Machine-learning estimates, not calculations

| Crystal | System | Method | Remark | Result |
|---|---|---|---|---|
| monoclinic HfO2 | nearest-neighbour configuration of a single Hf vacancy and a single N interstitial | ML-HSE06 | shallow levels aren't counted | -1/-2 level relative to the VBM 2.12 eV |
| wurtzite GaN | Br in place of one N atom paired with Cd substituting for Ga | estimated HSE06 | - | binding energy in the neutral charge state 3.46 eV |
| α-Al2O3 | copper interstitial beside a Hf_Al substitution | ML-HSE06 | - | binding energy (positive if they attract) (Fermi level at the conduction band's bottom) 1.42 eV |
| β-Ga2O3 | Si at an O site beside Hf replacing a Ga atom | surrogate HSE06 | - | binding energy associated with Hf_Ga(+1) + Si_O(+4) → Hf_Ga–Si_O(+5) -1.67 eV |